Estimates, from a fitted model

Each compound, then its ML-estimated volume per atom [Å³]
InSe2 | 26.1
Be2ICl3 | 26.2
H6AuSi3ClIN2 | 17.21
SrSi2ZnO6 | 11.88
Rb2KVO4 | 19.32
K2Y7 | 40.9
Zr2Tl2S7 | 24.6
Cs2AsHO4 | 19.32
BaMnGe4O10 | 14.49
Sr2BiSb2 | 33.4
EuTi2Fe2IO8 | 13.77
BaP12F4 | 20.3
Zr2Cu2Sn | 17.89
YAsS4 | 23.3
Sr2LiFe2N3 | 15.23
GdH2BrO2 | 13.12